Machine-learning estimates, not calculations

At the ML-r2SCAN+rVV10 level, F4̄3m AlAs(110) on a R3m BaTiO₃(112̄0) substrate shows a work of separation of 1.66 J/m^2.

At the ML-r2SCAN+rVV10 level, Fd-3m Pd13Te3(111) on I4/mmm WSi2(110) shows a work of separation of 3.57 J/m^2.